| Crystal | Space group | Theory | Interband ε2 (0.5 eV) |
|---|---|---|---|
| yttrium gold silicide (Y4Au3Si) | Pmm2 | ML-r2SCAN | 54 |
| Pt3Zn intermetallic | Pmmm | ML-r2SCAN | 78 |
| SrY2Te3 | P-3m1 | ML-r2SCAN+rVV10 | 11.4 |
| Ir5Pd2Pt5 intermetallic | C2/m | ML-r2SCAN | 246 |
| Ca2Cu3AgZn4 intermetallic | P-4m2 | ML-r2SCAN | 107 |
| Zr6GeNi | Cmmm | ML-r2SCAN | 89 |
| gold indium germanide (Au6InGe2) | C2/m | ML-r2SCAN | 104 |
| palladium indium germanide (Pd3InGe) | Pbcm | ML-r2SCAN | 67 |
| CaCu2Sn intermetallic | Fm-3m | ML-r2SCAN | 15.3 |
| Bi4Sc4O3S8F | I-42m | ML-r2SCAN+rVV10 | 4.8 |
| La2PdZn2 intermetallic | C2/c | ML-r2SCAN | 91 |
| Ta3ZnWAu3 intermetallic | P-3m1 | ML-r2SCAN | 64 |
| Mo21Cu2In7Zn7Ti29 | Pmmm | ML-r2SCAN | 90 |
| Ca5B3Ru6 | Im-3m | ML-r2SCAN | 70 |
| Y2AgAu3 | P4mm | ML-r2SCAN | 11.7 |
| SrMgPd2 intermetallic | R-3m | ML-r2SCAN | 42.5 |